amorphous Si-doped HfO2 (7 cation % Si) was studied in ML-r2SCAN with HSE06's shift (remark: a learned potential made the glass; this method failed a lab check), where its predicted Tauc gap equals 5.5 eV. 1L-α-In2Se3 (tetrahedral In down) in contact with VSe2 was studied in ML-r2SCAN+rVV10, where its unrelaxed work of separation equals 0.2 J/m². 1L-GeSe in contact with Zn (0001) was studied in ML-r2SCAN+rVV10, where its unrelaxed work of separation equals 0.6 J/m². TiTaMn6 (Pmm2) was studied in ML-r²SCAN, where its resistivity at 300 K equals 88 μΩ cm. Within ML-r2SCAN+rVV10, AgMg(110) on Ta-ended Ta2N(0001) (ε-Fe2N structure) (remark: this method failed a lab check) is found to have a work of separation of 3.3 J/m². AgGeTaO5 (C2/c) was studied in ML-PBEsol, where its predicted band gap equals 2.0 eV. Within ML-r2SCAN+D3, a-As-S-Ga-Sb (37 at.% S, 14 at.% Ga and 10 at.% Sb, balance As) (remark: a learned potential made the glass) is found to have a predicted gap without tail states of 1.5 eV. CaSc on amorphous Al2O3 with 2 O/nm² between them was studied in ML-r²SCAN (remark: a learned potential made the glass), where its unrelaxed work of separation equals 3.4 J/m². amorphous Si60Al40 oxynitride with 19% N was studied in ML-r²SCAN (remark: a learned potential made the glass), where its predicted gap with tail states equals 3.8 eV. Within ML-HSE06, an O vacancy in RaSr(O2)2 (C2/m) (remark: further charges may be stable) is found to have a transition level above valence band (0/-1) of 2.2 eV. Within ML-r2SCAN+rVV10, a-SiHfMgON (20.8 at.% Si, 12.7 at.% Hf, 2.9 at.% Mg, 50.9 at.% O and 12.7 at.% N) (remark: a learned potential made the glass) is found to have a Young's modulus of 115 GPa. Within ML-r2SCAN with HSE06 band edges, Rh on Pr's site in Ac2PrRh3O9 (Pnma) (remark: further charges may be stable; 4f levels left out) is found to have a transition level above valence band (0/-1) of 1.4 eV. The (201) surface of Ca5Ga2P6 (Pbam) (from the bulk band edges) was studied in ML-r²SCAN, where its ionization potential equals 3.8 eV. The (201) surface of LiB3C3N2 (Pnma) was studied in ML-r²SCAN, where its ionization potential equals 4.2 eV. Within ML-HSE06 + spin-orbit coupling, the junction between Hg0.375Zn0.375Cd0.25S0.125Se0.5625Te0.3125 and Al0.0625Ga0.9375Sb, strained to InAs (001) (remark: this method failed a lab check) is found to have a hole barrier from the first layer into the second of -0.8 eV. Within ML-r²SCAN, Mg2SiO4 (Pbam) (remark: without LO-TO splitting) is found to have a highest zone-center phonon of 803 cm-1. Within ML-r²SCAN, amorphous Si60Mg28Ti12 oxide (remark: a learned potential made the glass) is found to have a predicted gap with tail states of 3.2 eV. Ba4Ti3O10 (Cmce) was studied in ML-r2SCAN+rVV10, where its hole mass equals 5 m_e. Within ML-PBEsol + spin-orbit coupling, Gd3Co2Ag6Rh (P1) is found to have a resistivity at 300 K of 47 μΩ cm. The (100) surface of RhPdPtCu (P4mm) was studied in ML-r²SCAN, where its work function equals 4.7 eV. Within ML-r2SCAN, quasi-harmonic to first order, SmCrAsO6 (P6322) is found to have a mean linear thermal expansion at 300 K by r2SCAN of 5 10⁻⁶/K. Within ML-r²SCAN, an isolated Zn solute atom in body-centered cubic Mo is found to have a heat of solution from its element of 0.5 eV. Within ML-r2SCAN+rVV10, the (0001) surface of CaYGa4 (P6/mmm) is found to have a work function of 2.3 eV. CuSbSe (Pmn21) was studied in ML-r²SCAN, where its bulk modulus equals 64 GPa. h-YInO3 (10-10)/hexagonal MoSe2 (0001), lattice match 2 was studied in ML-r2SCAN+rVV10 with HSE06 band edges, where its valence offset (film less substrate) equals -1.0 eV. KHf3Te3ClO15 (P21/m) was studied in ML-r2SCAN+D4 (remark: without LO-TO splitting), where its highest zone-center phonon equals 903 cm-1. Within ML-HSE06 + spin-orbit coupling, the junction between Al0.4375Ga0.5625As0.4375Sb0.5625 and Al0.6875Ga0.3125As0.5Sb0.5, strained to GaAs0.5Sb0.5 (001) (remark: this method failed a lab check) is found to have a hole barrier from the first layer into the second of 0.2 eV. amorphous Fe-B-Zr alloy (20 at.% B and 11 at.% Zr, balance Fe) was studied in ML-r²SCAN (remark: a learned potential made the glass), where its formation energy equals 0.0 eV/atom. MgCrSi4O10 (P4/ncc) was studied in ML-r2SCAN+U, where its hole mass equals 27 m_e. TiZnMoO6 (P-31c) was studied in ML-r2SCAN+U, where its hole mass equals 1.9 m_e. A neutral O vacancy in PbTi17O36 (I-4) (O-rich) was studied in ML-r²SCAN, where its formation energy equals 1.3 eV. the junction between In0.0625Al0.75Ga0.1875N and In0.25Al0.5625Ga0.1875N, strained to GaN (0001) was studied in ML-HSE06 + spin-orbit coupling (remark: this method failed a lab check), where its hole barrier from the first layer into the second equals -0.3 eV.